Surrogate-model predictions

crystal	method	remark	interface separation energy [J m⁻²]
film of Cu(111) on MgB₄(101)	estimated r2SCAN+rVV10	this method failed a lab check: work of separation	2.4
film of Pa(110) on BaNbO₃(100)	estimated r2SCAN+rVV10	-	3